# Output of a DFT surrogate for known or invented materials

ML-r2SCAN meta-GGA run on Hf5CdB8 (space group P-6m2) finished: resistivity at 300 K = 16 μΩ cm